Properties predicted by machine learning for known or invented materials (not first-principles results):

Cr<sub>4</sub>Cu<sub>3</sub>NiRbS<sub>11</sub>V (P2<sub>1</sub>/m, no. 11) | ML-r2SCAN+rVV10 | highest plasma frequency ω<sub>p</sub> in any direction: 1.3 eV
ordered PtAl<sub>0.5</sub>In<sub>0.5</sub> (I4/mmm, no. 139) | ML-r2SCAN meta-GGA | highest plasma frequency ω<sub>p</sub> in any direction: 6.8 eV
LuSi (Cmcm, no. 63) | ML-r2SCAN meta-GGA | highest plasma frequency ω<sub>p</sub> in any direction: 6.0 eV
Mg<sub>3</sub>Pd<sub>2</sub>Ti<sub>7</sub> (R-3m, no. 166) | ML-r2SCAN meta-GGA | highest plasma frequency ω<sub>p</sub> in any direction: 2.5 eV
Al<sub>2</sub>NRh<sub>4</sub>Zn (P-3, no. 147) | ML-r2SCAN meta-GGA | highest plasma frequency ω<sub>p</sub> in any direction: 4.2 eV
AlCuPt<sub>4</sub> (I4/mcm, no. 140) | ML-r2SCAN meta-GGA | highest plasma frequency ω<sub>p</sub> in any direction: 5.6 eV
PdSb<sub>2</sub>Sr<sub>2</sub>Zr<sub>4</sub> (Pnma, no. 62) | ML-r2SCAN meta-GGA | highest plasma frequency ω<sub>p</sub> in any direction: 2.5 eV
Al<sub>2</sub>In<sub>2</sub>Sn (I4/mmm, no. 139) | ML-r2SCAN meta-GGA | highest plasma frequency ω<sub>p</sub> in any direction: 8.7 eV
GeNiSr (P6<sub>3</sub>/mmc, no. 194) | ML-r2SCAN meta-GGA | highest plasma frequency ω<sub>p</sub> in any direction: 5.6 eV
Ba<sub>11</sub>CrNb<sub>2</sub>Sr<sub>3</sub> (P2/m, no. 10) | ML-r2SCAN meta-GGA | highest plasma frequency ω<sub>p</sub> in any direction: 1.3 eV
Sc<sub>3</sub>Zr<sub>2</sub> (C2/m, no. 12) | ML-r2SCAN meta-GGA | highest plasma frequency ω<sub>p</sub> in any direction: 2.7 eV
MgPt<sub>2</sub>SrZn<sub>2</sub> (P-3m1, no. 164) | ML-r2SCAN meta-GGA | highest plasma frequency ω<sub>p</sub> in any direction: 6.1 eV
NiRh<sub>5</sub>Y<sub>6</sub> (Cmmm, no. 65) | ML-r2SCAN meta-GGA | highest plasma frequency ω<sub>p</sub> in any direction: 4.3 eV
AsCr<sub>2</sub>Se<sub>6</sub> (C2/m, no. 12) | ML-r2SCAN+rVV10 | highest plasma frequency ω<sub>p</sub> in any direction: 2.9 eV
Pd2NiGe2 (C2/m) | ML-r2SCAN meta-GGA | highest plasma frequency ω<sub>p</sub> in any direction: 5.3 eV
Ba<sub>2</sub>Ni<sub>2</sub>Sn<sub>3</sub> (Pmma, no. 51) | ML-r2SCAN meta-GGA | highest plasma frequency ω<sub>p</sub> in any direction: 3.3 eV